Learned estimates of DFT results for real and hypothetical materials (not calculations):

ML-DFT (r2SCAN) run on hafnium titanium lanthanum silicon oxide glass (Ti/(Hf+Ti+La+Si) = 0.29, La/(Hf+Ti+La+Si) = 0.16, Si/(Hf+Ti+La+Si) = 0.07) (remark: a learned potential made the glass) finished: static dielectric constant = 20.6
ML-DFT (r2SCAN) run on ordered K0.75Li0.25AlW2O8 (P2_1/c, no. 14), at 300 K finished: isotopically pure lattice thermal conductivity = 0.98 W/(m K)
ML-r2SCAN+rVV10 run on F2H13N3O3Pb8S (P2_1, no. 4) finished: hole mass = 1.39 m_e
ML-DFT (r2SCAN) run on AlInO6W (P-31c, no. 163), at 300 K finished: isotopically pure lattice thermal conductivity = 8.5 W/(m K)
ML-r2SCAN+rVV10 run on Cl13Cs6I6KTa3 (P2_1/m, no. 11) finished: hole mass = 10.4 m_e
ML-r2SCAN+rVV10 run on NaCaBi (P-62m) finished: hole mass = 0.317 m_e
ML-DD-RSH-CAM run on YPdSb (F-43m), interstitial H (remark: further charges may be stable) finished: transition level above valence band (0/-1) = 0.05 eV
ML-DFT (r2SCAN) run on silicon aluminum yttrium oxide glass (Al/(Si+Al+Y) = 0.22, Y/(Si+Al+Y) = 0.19) (remark: a learned potential made the glass) finished: formation energy = -3.12 eV/atom